According to ML-r²SCAN, hexagonal Lu-Cu-Be compound LuCu3Be2 (10-11) (#191) has a specific surface energy of 1.94 J m-2.